rhombohedral Ta2Mn3Ir (R-3m) / ML-r²SCAN / ΔEf -0.3 eV per atom